Properties predicted by machine learning for real and hypothetical materials.

CsAg2PS4 (No. 23)
functional: ML-r2SCAN+rVV10 and r2SCAN
binding energy E_pol of a hole polaron: 39 meV

Pr2Ta2O7Br2 (No. 12)
functional: ML-DFT (r2SCAN)
binding energy E_pol of a hole polaron: 242 meV

AcAu3Sc4O12 (No. 146)
functional: ML-DFT (r2SCAN)
binding energy E_pol of a hole polaron: 218 meV

Mg2HfSnN4 (No. 31)
functional: ML-DFT (r2SCAN)
binding energy E_pol of a hole polaron: 158 meV

MgSnN2 (No. 122)
functional: ML-DFT (r2SCAN)
binding energy E_pol of a hole polaron: 98 meV

Ba24UMo7O48 (P-1)
functional: ML-DFT (r2SCAN)
binding energy E_pol of a hole polaron: 317 meV

ordered Sr4Sb2Se0.125S0.875 (No. 46)
functional: ML-r2SCAN+rVV10 and r2SCAN
binding energy E_pol of a hole polaron: 35 meV

erniggliite (Tl2SnAs2S6)
functional: ML-r2SCAN+rVV10 and r2SCAN
binding energy E_pol of a hole polaron: 47 meV

FeSiTe (No. 198)
functional: ML-DFT (r2SCAN)
binding energy E_pol of a hole polaron: 11.5 meV

La2TiO5 (No. 63)
functional: ML-DFT (r2SCAN)
binding energy E_pol of a hole polaron: 295 meV

CsYSe2 (No. 166)
functional: ML-r2SCAN+rVV10 and r2SCAN
binding energy E_pol of a hole polaron: 56 meV

Na2HoBiTe4 (P2/c)
functional: ML-r2SCAN+rVV10 and r2SCAN
binding energy E_pol of a hole polaron: 28 meV

KNaS (No. 129)
functional: ML-r2SCAN+rVV10 and r2SCAN
binding energy E_pol of a hole polaron: 173 meV

CaGeV2O8 (C2/m)
functional: ML-DFT (r2SCAN)
binding energy E_pol of a hole polaron: 271 meV

ordered HfMg0.5Zn0.5N2 (No. 8)
functional: ML-DFT (r2SCAN)
binding energy E_pol of a hole polaron: 94 meV

SrBe3Ge3N8O4 (No. 14)
functional: ML-DFT (r2SCAN)
binding energy E_pol of a hole polaron: 260 meV

Ag3VTe4 (No. 215)
functional: ML-r2SCAN+rVV10 and r2SCAN
binding energy E_pol of a hole polaron: 3.9 meV

AcRe2O8Br (C2/m)
functional: ML-DFT (r2SCAN)
binding energy E_pol of a hole polaron: 294 meV

YTeF (No. 194)
functional: ML-DFT (r2SCAN)
binding energy E_pol of a hole polaron: 44 meV

SiSeO (No. 12)
functional: ML-r2SCAN+rVV10 and r2SCAN
binding energy E_pol of a hole polaron: 106 meV

TlAlO3 (No. 148)
functional: ML-r2SCAN+rVV10 and r2SCAN
binding energy E_pol of a hole polaron: 237 meV

ordered In0.875Ga0.125Sb (No. 216)
functional: ML-r2SCAN+rVV10 and r2SCAN
binding energy E_pol of a hole polaron: 2.23 meV

Cu2InAlTe2O2 (C2)
functional: ML-DFT (r2SCAN)
binding energy E_pol of a hole polaron: 27.4 meV

CdBeO2 (No. 8)
functional: ML-DFT (r2SCAN)
binding energy E_pol of a hole polaron: 211 meV